Surrogate-model predictions

crystal, functional, remark, work of separation W_sep [J/m^2]
tetragonal TaP (001)/scheelite ZrGeO₄ (001) interface, ML-estimated r2SCAN+rVV10, this method failed a lab check: work of separation, 3.28
α-Ga (100)/orthorhombic Fe₃C (010) interface, ML-estimated r2SCAN+rVV10, -, 3.16
tetragonal NbP (001)/orthorhombic SrSn (010) interface, ML-estimated r2SCAN+rVV10, -, 1.71
cubic HfRu (110)/rhombohedral BaGeF₆ (11-20) interface, ML-estimated r2SCAN+rVV10, this method failed a lab check: work of separation, 0.81
tetragonal FePt (101)/monoclinic As₂Te₃ (001) interface, ML-estimated r2SCAN+rVV10, this method failed a lab check: work of separation, 1.68
AgMg (110)–Hf-ended HfB₂ (0001) interface, ML-estimated r2SCAN+rVV10, "this method has passed no lab check, and failed one on pairs that react", 3.01
P63/mmc PdTe(10-10) on R-3m PtCoO2(11-20), ML-estimated r2SCAN+rVV10, -, 1.24
Pm-3m Ti3InN(100) on F-43m CuI(110), ML-estimated r2SCAN+rVV10, this method failed a lab check: work of separation, 1.43
cubic SrTl (110)/cubic CsF (100) interface, ML-estimated r2SCAN+rVV10, this method failed a lab check: work of separation, 0.45
Pt₃Sn (111)–SnO₂ (101) interface, ML-estimated r2SCAN+rVV10, this method failed a lab check: a work of adhesion's change between two substrates, 2
hexagonal GdInO₃ (10-10)/cubic ZnTe (100) interface, ML-estimated r2SCAN+rVV10, -, 1.07
Fd-3m Ge(110) on R-3m CuAlO2(01-12), ML-estimated r2SCAN+rVV10, -, 0.71
P-6m2 WN(0001) on Pmc21 AlInN2(010) [wurtzite (10-10)], ML-estimated r2SCAN+rVV10, this method failed a lab check: work of separation, 3.94
orthorhombic ThSe₂ (101)/cubic Ag₂MoO₄ (111) interface, ML-estimated r2SCAN+rVV10, -, 0.98
hexagonal Mo₂GaC (0001)/cubic Ge (100) interface, ML-estimated r2SCAN+rVV10, this method failed a lab check: work of separation, 3.18
rhombohedral CdCl₂ (0001)/anti-K2NiF4-type Ca₄P₂O (101) interface, ML-estimated r2SCAN+rVV10, -, 0.38